# Learned estimates of DFT results for materials that may not exist (not calculations)

ML-r2SCAN gives orthorhombic Mg5Ag2 (Ibam) a formation energy from the elements of -0.11 eV per atom.
an ML model of a dielectric-dependent hybrid + spin-orbit coupling predicts that a SrGe0.75Ti0.25O3/SrZrO3 heterostructure on a (001) AgNbO3 substrate (remark: this method failed a lab check) has a band offset CBM(SrZrO3) − CBM(SrTi0.25Ge0.75O3) of 1.31 eV.
ML-r2SCAN gives tetragonal Er5Ni2Ir (P4/ncc) a modulus of rigidity of 21.4 GPa.
ML-r2SCAN predicts that amorphous Ge51Si42Ga7 oxide (remark: a learned potential made the glass) has a static dielectric constant of 4.95.
ML-HSE06 gives Li incorporated on the Cd sublattice (Li_Cd) in monoclinic Cu2CdSnSe2S2 (C2) (remark: further charges may be stable) an acceptor ionization energy (-1/0) of 0.05 eV.
ML-r2SCAN+rVV10 with HSE06 band edges predicts that Se on Br's site in IrTe6Br3 (R-3c) (remark: further charges may be stable) has an acceptor ionization energy (-1/0) of 0.49 eV.
ML-r2SCAN+rVV10 predicts that orthorhombic Cd2HgS3(100) (Imm2) has an E_vac − E_VBM of 6.15 eV.
ML-r2SCAN gives the (100) surface of K3YSn4 (Pmmn) (from the bulk band edges) an E_vac − E_VBM of 3.13 eV.
ML-r2SCAN+rVV10 predicts that the Ag (111)/HoRh (110) interface (remark: this method failed a lab check) has a work of separation W_sep of 2.44 J/m2.
ML-r2SCAN predicts that triclinic Ba7AlTa16O48 (P1) (at 300 K) has an isotope-pure lattice thermal conductivity (LTC) of 1.94 W/(m K).
ML-r2SCAN gives Cl solute in W at 550 K a GB segregation free energy of -2.81 eV.
ML-HSE06 gives orthorhombic Hf3H10Mn2N2Se2 (Cmc21) an optical dielectric constant of 7.28.
ML-r2SCAN with HSE06 band edges gives P on S's site in AgMg2InS4 (I-42m) (remark: further charges may be stable) an acceptor ionization energy (-1/0) of 1.49 eV.
ML-r2SCAN gives glassy Zn0.43Sn0.38Ga0.19O1.475 (remark: a learned potential made the glass) a static dielectric constant of 14.0.
ML-r2SCAN+rVV10 with HSE06 band edges predicts that rhombohedral BaTiO3 (11-20)/In2Si2O7 (010), lattice match 2 has a band offset VBM(BaTiO3) − VBM(In2Si2O7) of 0.63 eV.
an ML model of a dielectric-dependent hybrid + spin-orbit coupling gives an Y0.5La0.5LuO3/Pb0.5Sr0.5ZrO3 heterostructure on a (001) NdScO3 substrate (remark: this method failed a lab check) a band offset CBM(Sr0.5Pb0.5ZrO3) − CBM(La0.5Y0.5LuO3) of -2.05 eV.